Estimates for ideal, clean interfaces

| compound | method | remark | work of separation [J/m²] |
|---|---|---|---|
| orthorhombic Mo₂C(010)/pyrite-type CuS₂(110) | surrogate r2SCAN+rVV10 | - | 3.29 |
| rock-salt LaBi(100)/hexagonal Pd₂Si(0001) | surrogate r2SCAN+rVV10 | - | 1.74 |
| bcc Na(111)/tetragonal CsAgO(101) | surrogate r2SCAN+rVV10 | this method failed a lab check: work of separation | 0.63 |
| Zr(0001) on top of Nb₂C(011̄1) | surrogate r2SCAN+rVV10 | this method has passed no lab check, and failed one on pairs that react | 4.02 |
| P-3m1 Ag2F(10-10) on P63/mmc LaSeF(10-10) | surrogate r2SCAN+rVV10 | this method failed a lab check: work of separation | 1.02 |
| hexagonal Nb₂AlC(0001)/cubic AlAs(110) | surrogate r2SCAN+rVV10 | this method failed a lab check: work of separation | 2.88 |
| cubic ZrN(100)/tetragonal Ca₄As₂O(001) | surrogate r2SCAN+rVV10 | this method failed a lab check: work of separation | 0.95 |
| orthorhombic Sr₃As₄(010)/cubic GaP(100) | surrogate r2SCAN+rVV10 | - | 0.98 |
| B2 YAg(100)/orthorhombic InGaN₂(100) [wurtzite (11-20)] | surrogate r2SCAN+rVV10 | this method failed a lab check: work of separation | 3.26 |
| CsCl-type LiTl(111)/trigonal Ta₂C(0001) | surrogate r2SCAN+rVV10 | - | 2.56 |
| Pm-3m NbIr3(111) on C2/c Ta2O5(100) | surrogate r2SCAN+rVV10 | this method failed a lab check: work of separation | 2.07 |
| fcc Cu(110)/rhombohedral SrCN₂(112̄0) | surrogate r2SCAN+rVV10 | this method failed a lab check: work of separation | 0.96 |
| Fm-3m VN(100) on Pca21 PtGeSe(010) | surrogate r2SCAN+rVV10 | this method failed a lab check: work of separation | 1.31 |
| orthorhombic CaTi₂O₄(010)/orthorhombic ZnGeN₂(100) | surrogate r2SCAN+rVV10 | this method failed a lab check: work of separation | 2.42 |
| monoclinic Ni₅Ge₃(100)/bcc Cr(100) | surrogate r2SCAN+rVV10 | - | 3.9 |
| CrB-type NiB(010)/orthorhombic Ir₂Si(001) | surrogate r2SCAN+rVV10 | - | 3.19 |
| hexagonal AlN(112̄0)/rhombohedral ZnPtF₆(011̄2) | surrogate r2SCAN+rVV10 | - | 1.71 |
| cubic AlAs(110)/rock-salt HoN(100) | surrogate r2SCAN+rVV10 | - | 1.01 |
| orthorhombic Cu₃Sn(100)/cubic TiIr₃(111) | surrogate r2SCAN+rVV10 | - | 3.95 |
| cubic Ni₃Ge(100)/cubic BaSnO₃(100) | surrogate r2SCAN+rVV10 | this method failed a lab check: work of separation | 2.72 |
| tetragonal Co₂B(101)/D0a TaNi₃(001) | surrogate r2SCAN+rVV10 | - | 4.55 |
| CoAl(110) on MoC(10−10) (tungsten carbide structure) | surrogate r2SCAN+rVV10 | this method has passed no lab check, and failed one on pairs that react | 4.42 |
| β-Mo₂N(100)/trigonal Ni₂In₃(101̄0) | surrogate r2SCAN+rVV10 | - | 2.63 |
| R-3m RbTmS2(10-14) on C2/c VS4(11-1) | surrogate r2SCAN+rVV10 | - | 0.38 |
| L10 MnPt(110)/α-GaGeTe(0001) | surrogate r2SCAN+rVV10 | this method failed a lab check: work of separation | 0.88 |
| cubic Ir(111)/monoclinic Pt₃Si(101̄) | surrogate r2SCAN+rVV10 | - | 3.74 |
| cubic TmAu(110)/orthorhombic Sr₃As₄(010) | surrogate r2SCAN+rVV10 | this method failed a lab check: work of separation | 1.41 |
| hexagonal LiO(0001)/cubic ScN(100) | surrogate r2SCAN+rVV10 | - | 1.14 |
| P63/m Nb3Se4(10-10) on P42/nmc ZrO2(100) | surrogate r2SCAN+rVV10 | this method failed a lab check: work of separation | 1.55 |
| Immm V3B4(110) on I4/mcm Zr2Ni(101) | surrogate r2SCAN+rVV10 | - | 4.1 |
| fcc Th(100)/cubic ZnSe₂(110) | surrogate r2SCAN+rVV10 | this method failed a lab check: work of separation | 3.21 |
| Im-3m W(111) on P63/mmc Be(0001) | surrogate r2SCAN+rVV10 | - | 4.15 |